formula; symmetry; case; theory; result
K8AuI3Br4; R-3m; -; ML-r2SCAN+rVV10; hole effective mass 5.5 mₑ
Mg7NiMo16O32; C2; -; ML-r2SCAN+U; hole effective mass 9.3 mₑ
Rb4NaLu6HO24; R-3m, #166; -; ML-r2SCAN meta-GGA; hole effective mass 4.6 mₑ
Sb(BF4)F4; P21/c, #14; -; ML-r2SCAN+rVV10; hole effective mass 39 mₑ
Na3IO5; Cmcm; -; ML-r2SCAN meta-GGA; hole effective mass 7.8 mₑ
Ba6Sr12Se2SO15; R3, #146; -; ML-r2SCAN meta-GGA; hole effective mass 1.86 mₑ
Rb2Se4S; P-1; -; ML-r2SCAN+rVV10; hole effective mass 1.26 mₑ
Li4PbZn3F12 (lithium lead zinc fluoride); Im-3, #204; -; ML-r2SCAN meta-GGA; hole effective mass 4.0 mₑ
Al2GaSbO6; C2; -; ML-r2SCAN meta-GGA; hole effective mass 2.73 mₑ
Ba3B7O13Cl; F-43c, #219; -; ML-r2SCAN meta-GGA; hole effective mass 11.1 mₑ
ordered ZrBr0.5Cl1.5; P-6m2, #187; -; ML-r2SCAN+rVV10; hole effective mass 0.58 mₑ
RbZnRhF6 (rubidium zinc rhodium fluoride); P1, #1; -; ML-r2SCAN meta-GGA; hole effective mass 16.7 mₑ
Nd2Cd6S9 (neodymium cadmium sulfide); P31m, #157; -; ML-r2SCAN+rVV10; hole effective mass 1.44 mₑ
ZnGeSiO5; C2; -; ML-r2SCAN meta-GGA; hole effective mass 3.9 mₑ
Fe3Cu2MoP6Se16; Cc, #9; -; ML-r2SCAN+rVV10; hole effective mass 6.0 mₑ
Sb6ReBr10; P1, #1; -; ML-r2SCAN+rVV10; hole effective mass 4.9 mₑ
Ba2CuMoO6 (barium copper molybdenum oxide); C2/m, #12; -; ML-r2SCAN meta-GGA; hole effective mass 4.6 mₑ
TlAg31S16; Imm2; -; ML-r2SCAN+rVV10; hole effective mass 1.79 mₑ
K4AgAsO4; P21/m, #11; carriers: holes; ML-HSE06 with spin-orbit coupling where it matters, averaged at 300 K, over all directions; HSE06 mean hole effective mass mh* 2.11 mₑ
KTlGa2Cl8 (potassium thallium gallium chloride); R-3, #148; -; ML-r2SCAN+rVV10; hole effective mass 7.2 mₑ
MgTaSbO6; P-31c, #163; -; ML-r2SCAN meta-GGA; hole effective mass 3.8 mₑ
Hf2BrCl3F4; P-1, #2; -; ML-r2SCAN+rVV10; hole effective mass 3.04 mₑ
Mg6NiMnO8 (magnesium nickel manganese oxide); P4/mmm, #123; -; ML-r2SCAN+U; hole effective mass 1.86 mₑ
K4Na2Li8Mg2Be2O11; C2/m, #12; -; ML-r2SCAN meta-GGA; hole effective mass 5.3 mₑ
Sr2GaWO6; P21/c; -; ML-r2SCAN+U; hole effective mass 4.5 mₑ
PbCo2(HPO3)3; Cm, #8; -; ML-r2SCAN+U; hole effective mass 8.7 mₑ
KGaGe2Bi2F18; P-1, #2; -; ML-r2SCAN+rVV10; hole effective mass 3.9 mₑ
Sr4Mg2Nb3Mo3O18; P-1, #2; -; ML-r2SCAN+U; hole effective mass 4.9 mₑ
C16H12O5; P-1, #2; -; ML-r2SCAN meta-GGA; hole effective mass 7.8 mₑ
La6Ho4Po5O10; C2, #5; -; ML-r2SCAN+U; hole effective mass 0.69 mₑ
K3NaAs2O7; P-1, #2; -; ML-r2SCAN meta-GGA; hole effective mass 17.1 mₑ
Cs2KYbBr6 (cesium potassium ytterbium bromide); Fm-3m, #225; -; ML-r2SCAN+rVV10; hole effective mass 3.3 mₑ